Estimated by a model fitted to DFT

Re (0001)/ScPt3 (111) by ML-predicted r²SCAN+rVV10 -> W_sep 5.11 J/m²
RuAl (100)/MgAl2O4 (100) by ML-predicted r²SCAN+rVV10 (remark: this method failed a lab check: work of separation) -> W_sep 2.38 J/m²
Ta2Ni (101)/K2Se3 (110) by ML-predicted r²SCAN+rVV10 (remark: this method failed a lab check: work of separation) -> W_sep 2.78 J/m²
C2/m Ni3Sn4(20-1) on Pbcn Mo2C(101) by ML-predicted r²SCAN+rVV10 -> W_sep 3.24 J/m²